Estimates for ideal, clean interfaces

estimated r2SCAN+rVV10 gives Im-3m Mo(110) on Pmn21 Ag3AsS4(010) (remark: this method failed a lab check: work of separation) a work of separation of 2.66 J/m².
estimated r2SCAN+rVV10 predicts that Mo(100)/Nb2B3(010) has a work of separation of 6.86 J/m².
estimated r2SCAN+rVV10 predicts that TiSb2(110)/Ta2O5(100) (remark: this method failed a lab check: work of separation) has a work of separation of 0.97 J/m².
estimated r2SCAN+rVV10 gives hexagonal La(0001)/Xe(111) (remark: this method failed a lab check: work of separation) a work of separation of 0.14 J/m².